Surrogate-model predictions

Ru2Si(001) [Pnma]/HoS(100) [Fm-3m] stack by surrogate r2SCAN+rVV10 => work of separation 2.4 J/m²
Rh(111) [Fm-3m]/LaRu2(110) [Fd-3m] stack by surrogate r2SCAN+rVV10 => work of separation 4.2 J/m²
HfIr3(111) [Pm-3m]/Re(0001) [P63/mmc] stack by surrogate r2SCAN+rVV10 => work of separation 6.4 J/m²
Nb4AlC3(0001) [P63/mmc]/VIr3(111) [Pm-3m] stack by surrogate r2SCAN+rVV10 => work of separation 5.5 J/m²
Fm-3m TbAs(100) on Fm-3m CaF2(110) by surrogate r2SCAN+rVV10 (remark: this method failed a lab check: work of separation) => work of separation 0.6 J/m²
GeSe(100) [Pnma]/Sb2S3(100) [Pnma] stack by surrogate r2SCAN+rVV10 => work of separation 0.3 J/m²
P63/mmc NbSe2(0001) on I4/mmm Y2BiO2(101) by surrogate r2SCAN+rVV10 => work of separation 1.1 J/m²
TaN(10-10) [P-62m]/CaCN2(01-12) [R-3m] stack by surrogate r2SCAN+rVV10 (remark: this method failed a lab check: work of separation) => work of separation 2 J/m²
Mo(110) on B-ended NbB2(0001) (aluminium diboride structure) by surrogate r2SCAN+rVV10 (remark: this method has passed no lab check, and failed one on pairs that react) => work of separation 5.1 J/m²
film of Al(111) on Y-terminated YB2(11−21) by surrogate r2SCAN+rVV10 (remark: this method has passed no lab check, and failed one on pairs that react) => work of separation 1.9 J/m²
film of Ga(010) on YAlO3(100) by surrogate r2SCAN+rVV10 (remark: this method failed a lab check: a work of adhesion's change between two substrates) => work of separation 0.9 J/m²
HfMo2(100) [Fd-3m]/VTc(111) [Pm-3m] stack by surrogate r2SCAN+rVV10 => work of separation 5.5 J/m²
RhSi(110) [P213]/Hf5Al3N(10-10) [P63/mcm] stack by surrogate r2SCAN+rVV10 => work of separation 3.5 J/m²
HfS2(0001) [P-3m1]/ZnS(111)B [F-43m] stack by surrogate r2SCAN+rVV10 => work of separation 0.3 J/m²
SrPd2(110) [Fd-3m]/Pd4S(100) [P-421c] stack by surrogate r2SCAN+rVV10 => work of separation 2.8 J/m²
NiAs(10-10) [P63/mmc]/NaI(110) [Fm-3m] stack by surrogate r2SCAN+rVV10 (remark: this method failed a lab check: work of separation) => work of separation 0.3 J/m²
Ti2GaC(10-10) [P63/mmc]/PbTe(100) [Fm-3m] stack by surrogate r2SCAN+rVV10 (remark: this method failed a lab check: work of separation) => work of separation 1.3 J/m²
film of Fe(110) on NaTaO3(010) by surrogate r2SCAN+rVV10 (remark: this method failed a lab check: a work of adhesion's change between two substrates) => work of separation 0.7 J/m²
ErAuSn(110) [F-43m]/Ca2SnO4(101) [Pbam] stack by surrogate r2SCAN+rVV10 => work of separation 1.7 J/m²
Cu3Au(111) [Pm-3m]/Ac(111) [Fm-3m] stack by surrogate r2SCAN+rVV10 => work of separation 2.6 J/m²
TiRu(100) [Pm-3m]/KPrS2(10-14) [R-3m] stack by surrogate r2SCAN+rVV10 (remark: this method failed a lab check: work of separation) => work of separation 1.8 J/m²
ZrH2(112) [I4/mmm]/Nb3S4(10-10) [P63/m] stack by surrogate r2SCAN+rVV10 => work of separation 2.6 J/m²
P4/mbm V3B2(110) on Fm-3m ErAs(100) by surrogate r2SCAN+rVV10 => work of separation 2.7 J/m²
TbMg(110) [Pm-3m]/ZnSiO3(100) [C2/c] stack by surrogate r2SCAN+rVV10 (remark: this method failed a lab check: work of separation) => work of separation 2.4 J/m²
R-3m PtTe(0001) on Pnma Ru2Si(001) by surrogate r2SCAN+rVV10 => work of separation 1.6 J/m²
FeP2(001) [Pnnm]/NiF2(110) [P42/mnm] stack by surrogate r2SCAN+rVV10 => work of separation 0.9 J/m²
ZrIr3(100) [Pm-3m]/CaO(100) [Fm-3m] stack by surrogate r2SCAN+rVV10 (remark: this method failed a lab check: work of separation) => work of separation 1.2 J/m²
TaN(11-20) [P-6m2]/Mg3Nb6O11(0001) [P-3m1] stack by surrogate r2SCAN+rVV10 (remark: this method failed a lab check: work of separation) => work of separation 2.3 J/m²
Pt2Si(100) [I4/mmm]/YZn(100) [Pm-3m] stack by surrogate r2SCAN+rVV10 => work of separation 3.7 J/m²
V8N(110) [P42/mnm]/ZnTe(110) [F-43m] stack by surrogate r2SCAN+rVV10 (remark: this method failed a lab check: work of separation) => work of separation 2.1 J/m²
ZnAl2O4(110) [Fd-3m]/GdScO3(100) [Pnma] stack by surrogate r2SCAN+rVV10 => work of separation 3.3 J/m²
ThN(100) [Fm-3m]/MgO(100) [Fm-3m] stack by surrogate r2SCAN+rVV10 (remark: this method failed a lab check: work of separation) => work of separation 0.6 J/m²